Surrogate-model predictions

Compound	Functional	Remark	Result
ZnGa2O4 (110) [Fd-3m] on a CuI (110) [F-43m] substrate	ML-predicted r²SCAN+rVV10	-	work of separation (WoS) 0.77 J/m^2
Pa-3 CuS2(110) on P-6m2 WN(10-10)	ML-predicted r²SCAN+rVV10	-	work of separation (WoS) 0.65 J/m^2
SmRh (111) [Pm-3m] on an OsP2 (010) [Pnnm] substrate	ML-predicted r²SCAN+rVV10	this method failed a lab check: work of separation	work of separation (WoS) 3.18 J/m^2
TaNi3 (010) [Pmmn] on a BaGeO3 (001) [P212121] substrate	ML-predicted r²SCAN+rVV10	this method failed a lab check: work of separation	work of separation (WoS) 1.6 J/m^2
TiB (101) [Pnma] on an AcCl3 (10-10) [P63/m] substrate	ML-predicted r²SCAN+rVV10	this method failed a lab check: work of separation	work of separation (WoS) 1.03 J/m^2
TiAl (001) [P4/mmm] on a CuInSe2 (110) [I-42d] substrate	ML-predicted r²SCAN+rVV10	this method failed a lab check: work of separation	work of separation (WoS) 2.95 J/m^2
Cs2ZrCl6 (110) [Fm-3m] on a SiO2 (110) [I-42d] substrate	ML-predicted r²SCAN+rVV10	-	work of separation (WoS) 0.9 J/m^2
TiTc (110) [Pm-3m] on a NdPO4 (010) [P21/c] substrate	ML-predicted r²SCAN+rVV10	this method failed a lab check: work of separation	work of separation (WoS) 1.36 J/m^2
V2AlC (0001) [P63/mmc] on a CaTiO3 (100) [Pnma] substrate	ML-predicted r²SCAN+rVV10	this method failed a lab check: work of separation	work of separation (WoS) 2.59 J/m^2
C2/m Nb6C5(11-1) on Fd-3m Si(100)	ML-predicted r²SCAN+rVV10	this method failed a lab check: work of separation	work of separation (WoS) 2.8 J/m^2
GeTe (111) [Fm-3m] on a Cu2ZnSiS4 (010) [Pmn21] substrate	ML-predicted r²SCAN+rVV10	-	work of separation (WoS) 0.4 J/m^2
BaHBr (001) [P4/nmm] on a BeO2H2 (001) [P212121] substrate	ML-predicted r²SCAN+rVV10	-	work of separation (WoS) 0.6 J/m^2
ThGe (100) [Fm-3m] on a SrMg2As2 (10-11) [P-3m1] substrate	ML-predicted r²SCAN+rVV10	this method failed a lab check: work of separation	work of separation (WoS) 1.14 J/m^2
Ru (10-10) [P63/mmc] on an AgGaS2 (110) [I-42d] substrate	ML-predicted r²SCAN+rVV10	this method failed a lab check: work of separation	work of separation (WoS) 2.43 J/m^2
Ta2B (211) [I4/mcm] on a GaSb (110) [F-43m] substrate	ML-predicted r²SCAN+rVV10	this method failed a lab check: work of separation	work of separation (WoS) 2.23 J/m^2
P-3c1 Mg4Nb2O9(0001) on C2/m MnPS3(001)	ML-predicted r²SCAN+rVV10	-	work of separation (WoS) 0.39 J/m^2
Ni3Sn4 (001) [C2/m] on a Ta2Si (101) [I4/mcm] substrate	ML-predicted r²SCAN+rVV10	-	work of separation (WoS) 2.82 J/m^2
Pd5B2 (100) [C2/c] on a LuRh2 (110) [Fd-3m] substrate	ML-predicted r²SCAN+rVV10	-	work of separation (WoS) 3.81 J/m^2
ZrIr3 (110) [Pm-3m] on a MgAl2O4 (100) [Fd-3m] substrate	ML-predicted r²SCAN+rVV10	this method failed a lab check: work of separation	work of separation (WoS) 2.58 J/m^2
CuS (0001) [P63/mmc] on a Hf5Si3 (0001) [P63/mcm] substrate	ML-predicted r²SCAN+rVV10	-	work of separation (WoS) 4.19 J/m^2
VH2 (111) [Fm-3m] on a Hf3Si2 (111) [P4/mbm] substrate	ML-predicted r²SCAN+rVV10	-	work of separation (WoS) 2.89 J/m^2
ZrW2 (100) [Fd-3m] on a RuB2 (110) [Pmmn] substrate	ML-predicted r²SCAN+rVV10	-	work of separation (WoS) 4.82 J/m^2
CuSe2 (010) [Pnnm] on a NbP (103) [I41md] substrate	ML-predicted r²SCAN+rVV10	-	work of separation (WoS) 1.06 J/m^2
TiAlN2 (001) [P4/mmm] [rock salt (100)] on a NiB (111) [Cmcm] substrate	ML-predicted r²SCAN+rVV10	-	work of separation (WoS) 2.55 J/m^2
Ca(111) on Si2N2O(010) (sinoite structure)	ML-predicted r²SCAN+rVV10	this method failed its lab check	interfacial cleavage energy 2.46 J/m^2
Pm-3m NdCd(111) on Fm-3m HfN(100)	ML-predicted r²SCAN+rVV10	-	work of separation (WoS) 1.7 J/m^2
LaRh2 (110) [Fd-3m] on a LuRh2 (100) [Fd-3m] substrate	ML-predicted r²SCAN+rVV10	-	work of separation (WoS) 3.53 J/m^2
P63/mmc V2AlC(0001) on I4/mcm Ta2Ni(101)	ML-predicted r²SCAN+rVV10	-	work of separation (WoS) 5.18 J/m^2
Pnma Ru2Si(001) on Fd-3m LaRh2(100)	ML-predicted r²SCAN+rVV10	-	work of separation (WoS) 3.54 J/m^2
Ho (0001) [P63/mmc] on a GaN (0001)A [P63mc] substrate	ML-predicted r²SCAN+rVV10	this method failed a lab check: work of separation	work of separation (WoS) 3.96 J/m^2
ThNi2 (10-11) [P6/mmm] on a PtTe2 (0001) [P-3m1] substrate	ML-predicted r²SCAN+rVV10	-	work of separation (WoS) 1.68 J/m^2
TaN (100) [Fm-3m] on a Zr9S2 (001) [I41/amd] substrate	ML-predicted r²SCAN+rVV10	-	work of separation (WoS) 3.36 J/m^2